Machine-learning estimates, not calculations

{"formula": "tetragonal Zr2Si (101)/hexagonal HfB2 (11-20) junction", "xc": "ML-predicted r2SCAN+rVV10", "ideal work of separation (W_sep) [J m-2]": 3.74}
{"formula": "cubic YSe (100)/trigonal CaMg2Bi2 (0001) junction", "xc": "ML-predicted r2SCAN+rVV10", "remark": "this method failed a lab check: work of separation", "ideal work of separation (W_sep) [J m-2]": 0.74}
{"formula": "Ni(001) on Zr-ended SrZrO3(010) (orthorhombic perovskite structure)", "xc": "ML-predicted r2SCAN+rVV10", "remark": "this method failed a lab check: a work of adhesion's change between two substrates", "separation work [J m-2]": 1.75}
{"formula": "hexagonal ZrB2 (10-11)/rhombohedral BaSnF6 (01-12) junction", "xc": "ML-predicted r2SCAN+rVV10", "remark": "this method failed a lab check: work of separation", "ideal work of separation (W_sep) [J m-2]": 1.54}
{"formula": "CaCu5-type YCo5 (0001)/cubic TmAu (111) junction", "xc": "ML-predicted r2SCAN+rVV10", "ideal work of separation (W_sep) [J m-2]": 3.79}
{"formula": "antiperovskite Sr3BiN (110)/cubic ZrO2 (110) junction", "xc": "ML-predicted r2SCAN+rVV10", "ideal work of separation (W_sep) [J m-2]": 1.01}
{"formula": "tetragonal Ba2Nb5O9 (001)/half-Heusler LiAlSi (100) junction", "xc": "ML-predicted r2SCAN+rVV10", "remark": "this method failed a lab check: work of separation", "ideal work of separation (W_sep) [J m-2]": 1.84}
{"formula": "Fm-3m TaN(100) on P63/mmc Mg(0001)", "xc": "ML-predicted r2SCAN+rVV10", "ideal work of separation (W_sep) [J m-2]": 1.45}
{"formula": "cubic CoSi2 (111)/C40 NbGe2 (0001) junction", "xc": "ML-predicted r2SCAN+rVV10", "ideal work of separation (W_sep) [J m-2]": 2.78}
{"formula": "Fd-3m LaMg2(100) on I-42d CuPN2(101)", "xc": "ML-predicted r2SCAN+rVV10", "remark": "this method failed a lab check: work of separation", "ideal work of separation (W_sep) [J m-2]": 3.46}
{"formula": "TiAl (101) deposited on ReB2 (11−20)", "xc": "ML-predicted r2SCAN+rVV10", "remark": "this method has passed no lab check, and failed one on pairs that react", "separation work [J m-2]": 4.85}
{"formula": "tetragonal TiGa3 (001)/anti-ThCr2Si2-type Gd2BiO2 (101) junction", "xc": "ML-predicted r2SCAN+rVV10", "ideal work of separation (W_sep) [J m-2]": 1.68}
{"formula": "fcc Rh (110)/hexagonal LiPd (10-10) junction", "xc": "ML-predicted r2SCAN+rVV10", "ideal work of separation (W_sep) [J m-2]": 3.41}
{"formula": "Ag (001) deposited on MoN (10−11)", "xc": "ML-predicted r2SCAN+rVV10", "remark": "this method has passed no lab check, and failed one on pairs that react", "separation work [J m-2]": 2.08}
{"formula": "orthorhombic Ti9Se2 (100)/tetragonal HfO2 (100) junction", "xc": "ML-predicted r2SCAN+rVV10", "remark": "this method failed a lab check: work of separation", "ideal work of separation (W_sep) [J m-2]": 2.41}
{"formula": "cubic VH2 (111)/hexagonal perovskite Ba5Ta4O15 (0001) junction", "xc": "ML-predicted r2SCAN+rVV10", "remark": "this method failed a lab check: work of separation", "ideal work of separation (W_sep) [J m-2]": 0.4}
{"formula": "fcc Ag (100)/orthorhombic GaO2H (100) junction", "xc": "ML-predicted r2SCAN+rVV10", "remark": "this method failed a lab check: work of separation", "ideal work of separation (W_sep) [J m-2]": 0.57}
{"formula": "Pm-3m TaIr3(100) on P63/mmc Ti(0001)", "xc": "ML-predicted r2SCAN+rVV10", "ideal work of separation (W_sep) [J m-2]": 6.56}
{"formula": "D03 LaMg3 (111)/half-Heusler YNiSb (100) junction", "xc": "ML-predicted r2SCAN+rVV10", "remark": "this method failed a lab check: work of separation", "ideal work of separation (W_sep) [J m-2]": 1.86}
{"formula": "I4/mcm Hf2Si(001) on I-42d CuGaSe2(110)", "xc": "ML-predicted r2SCAN+rVV10", "remark": "this method failed a lab check: work of separation", "ideal work of separation (W_sep) [J m-2]": 2.77}
{"formula": "Pt (001) deposited on Mo2N (100)", "xc": "ML-predicted r2SCAN+rVV10", "remark": "this method has passed no lab check, and failed one on pairs that react", "separation work [J m-2]": 4.28}
{"formula": "hexagonal Zr5Al3C (0001)/trigonal La2O2Se (0001) junction", "xc": "ML-predicted r2SCAN+rVV10", "remark": "this method failed a lab check: work of separation", "ideal work of separation (W_sep) [J m-2]": 1.58}
{"formula": "Ti (0001) deposited on C54-structured TiSi2 (010)", "xc": "ML-predicted r2SCAN+rVV10", "remark": "this method has passed no lab check, and failed one on pairs that react", "separation work [J m-2]": 4.17}
{"formula": "bcc Nb (100)/tetragonal Ta2Ni (101) junction", "xc": "ML-predicted r2SCAN+rVV10", "ideal work of separation (W_sep) [J m-2]": 4.48}